Task: estimate the ML-r2SCAN result for amorphous Zr54B25N21 (remark: a learned potential made the glass).
Answer: dens. 6.15 g/cc